Estimated by a model fitted to DFT

We ran estimated HSE06 on the Sb_Zr-Na_i complex in monoclinic ZrO2 and found that its complex binding energy for total charge 0 is 0.41 eV. We ran estimated HSE06 on interstitial Mn next to interstitial Ni in diamond cubic Si (Fd-3m) (remark: shallow levels aren't counted) and found that its thermodynamic +1/0 level above the valence band is 0.94 eV. We ran ML-HSE06 on the -1 state of interstitially diffusing Al in CaF2 (Fm-3m) (fluorite-type) and found that its migration barrier is 0.98 eV. We ran ML-predicted HSE06 on a complex of S at an O site and a K atom at an interstitial site in anatase TiO2 (remark: shallow levels aren't counted) and found that its transition level above valence band (+5/+3) is 1.93 eV.